Rough figures, taken from calculations and perturbed at random.

With approximate HSE06 hybrid DFT, the migration barrier in the (0 0 1) plane for Mn migration by the interstitial mechanism in LiTaO3 (R3c, rhombohedral, charge +3, unpaired electrons: 4) is 1.53 eV.
The approximate r2SCAN meta-GGA functional places the solute–vacancy binding energy Eb (Eb > 0 for attraction) for vacancy-mediated Mo diffusion on the Rh sublattice in Rh at -0.1 eV.
In the case of Fm-3m HfN(100) on P63mc AlN(10-10) (remark: this method failed a lab check: work of separation), the work of separation from approximate r2SCAN+rVV10 is about 2.20 J/m2.
For a system consisting of an Al0.9375Ga0.0625As0.75P0.25/Al0.875Ga0.125As0.875P0.125 heterostructure on GaAs(001), the approximate HSE06 + spin-orbit coupling conduction-band edge of Al0.875Ga0.125As0.875P0.125 above that of Al0.9375Ga0.0625As0.75P0.25 is 0.27 eV.
In this work, the pairing energy (positive means attraction) for H_i⁻¹ + H_i⁺¹ -> (H_i–H_i)⁰ for the H_i-H_i associate in ordered Hf0.5Zr0.5O2 (Pc, compositionally ordered alloy) at the approximate r2SCAN meta-GGA level is about 0.4 eV.
When monolayer MoTeSe stacked on monolayer zirconium disulfide (remark: this method failed a lab check: barrier for holes) is treated with approximate r2SCAN+rVV10 with HSE06 band edges, the valence-band edge of ZrS2 above that of MoTeSe is -1.23 eV.
